formula	symmetry	system	theory	remark	(0/−1) charge transition level below the CBM [eV]
Sr2AlGeP	P21/m	O on P's site	ML-r2SCAN+rVV10 with HSE06 band edges	further charges may be stable	0.01